Machine-learning estimates, not calculations

When ZnTe(110) covered by MoC(10-10) is calculated with ML-predicted r2SCAN+rVV10 (remark: this method failed a lab check: work of separation), the work of separation per unit area is 1.02 J m⁻².
When Os(0001) covered by Pd3Sn(111) is calculated with ML-predicted r2SCAN+rVV10, the work of separation per unit area is 3.98 J m⁻².
When F-43m NiMnSb(111) on Fdd2 Y3Ge5(010) is calculated with ML-predicted r2SCAN+rVV10, the work of separation per unit area is 2.19 J m⁻².
When P-421c Pd4S(001) on Cmcm TiSi2(010) is calculated with ML-predicted r2SCAN+rVV10, the work of separation per unit area is 4.53 J m⁻².
When B2O3(01-11) covered by ScB2(11-20) is calculated with ML-predicted r2SCAN+rVV10 (remark: this method failed a lab check: work of separation), the work of separation per unit area is 1.58 J m⁻².
We ran ML-predicted r2SCAN+rVV10 on YVO4(100) covered by Y2C(0001) (remark: this method failed a lab check: work of separation) and found that its work of separation per unit area is 2.08 J m⁻².
We ran ML-predicted r2SCAN+rVV10 on I4/mmm Gd2BiO2(103) on Im-3m Nb(110) and found that its work of separation per unit area is 2.64 J m⁻².
When hexagonal NbN(10-10) covered by Zr3AlN(021) is calculated with ML-predicted r2SCAN+rVV10, the work of separation per unit area is 3.83 J m⁻².
When IrO2(101) covered by Pr(0001) is calculated with ML-predicted r2SCAN+rVV10, the work of separation per unit area is 4.68 J m⁻².
When a film of Ce(001) on Sr-ended orthorhombic perovskite-type SrHfO3(010) is calculated with ML-predicted r2SCAN+rVV10 (remark: this method failed a lab check: a work of adhesion's change between two substrates), the interface separation energy is 1.28 J m⁻².
When Ge(110) covered by MgBe2N2(0001) is calculated with ML-predicted r2SCAN+rVV10, the work of separation per unit area is 0.55 J m⁻².
When Pd(110) covered by Pt6Si5(001) is calculated with ML-predicted r2SCAN+rVV10, the work of separation per unit area is 4.31 J m⁻².
We ran ML-predicted r2SCAN+rVV10 on orthorhombic perovskite BaTiO3(100) covered by Bi2O2S(011) and found that its work of separation per unit area is 1.05 J m⁻².
When t-HfO2(001) covered by NaAlF4(010) is calculated with ML-predicted r2SCAN+rVV10, the work of separation per unit area is 0.71 J m⁻².
We ran ML-predicted r2SCAN+rVV10 on LaZn5(10-10) covered by Ga(111) and found that its work of separation per unit area is 2.32 J m⁻².
We ran ML-predicted r2SCAN+rVV10 on Sr2Sn(001) covered by Pt2Si(112) (remark: this method failed a lab check: work of separation) and found that its work of separation per unit area is 2.17 J m⁻².
When NbB2(10-11) covered by Zr2Ni(101) is calculated with ML-predicted r2SCAN+rVV10, the work of separation per unit area is 3.95 J m⁻².
When Hf3AlN(001) covered by Zr2InN(0001) is calculated with ML-predicted r2SCAN+rVV10, the work of separation per unit area is 3.6 J m⁻².
When HfPdSn(100) covered by Nb5N6(0001) is calculated with ML-predicted r2SCAN+rVV10 (remark: this method failed a lab check: work of separation), the work of separation per unit area is 2.2 J m⁻².
When Pr2O2Te(101) covered by HfTe3(001) is calculated with ML-predicted r2SCAN+rVV10 (remark: this method failed a lab check: work of separation), the work of separation per unit area is 0.55 J m⁻².
When YH2(110) covered by WC(11-20) is calculated with ML-predicted r2SCAN+rVV10, the work of separation per unit area is 3.58 J m⁻².
When PrH2(111) covered by Zr2Si(001) is calculated with ML-predicted r2SCAN+rVV10, the work of separation per unit area is 2.07 J m⁻².
When CdSnAs2(100) covered by Ni3Se2(11-20) is calculated with ML-predicted r2SCAN+rVV10 (remark: this method failed a lab check: work of separation), the work of separation per unit area is 1.81 J m⁻².
When Li2S(111) covered by Pd3Sn(100) is calculated with ML-predicted r2SCAN+rVV10 (remark: this method failed a lab check: work of separation), the work of separation per unit area is 1.1 J m⁻².
When MgAu(111) covered by Li(110) is calculated with ML-predicted r2SCAN+rVV10, the work of separation per unit area is 2.05 J m⁻².
We ran ML-predicted r2SCAN+rVV10 on WB(001) covered by SrNbO3(100) and found that its work of separation per unit area is 2.45 J m⁻².
When Os(0001) covered by hexagonal YSi2(11-20) is calculated with ML-predicted r2SCAN+rVV10, the work of separation per unit area is 3.55 J m⁻².
We ran ML-predicted r2SCAN+rVV10 on NbPd3(001) covered by Cu3Au(111) and found that its work of separation per unit area is 3.72 J m⁻².
When LaCuOS(101) covered by CuAlS2(110) is calculated with ML-predicted r2SCAN+rVV10, the work of separation per unit area is 0.85 J m⁻².
We ran ML-predicted r2SCAN+rVV10 on Cu3NbSe4(110) covered by KMgH3(110) and found that its work of separation per unit area is 0.96 J m⁻².
When PtS(110) covered by SrSn(111) is calculated with ML-predicted r2SCAN+rVV10 (remark: this method failed a lab check: work of separation), the work of separation per unit area is 2.17 J m⁻².
When LaSn3(111) covered by Sc2C(0001) is calculated with ML-predicted r2SCAN+rVV10, the work of separation per unit area is 2.51 J m⁻².